Surrogate-model predictions

crystal	space group	case	functional	migration barrier [eV]
SiC	P63mc	P migration by the interstitial mechanism, 4H, charge +1	ML-r2SCAN meta-GGA	1.76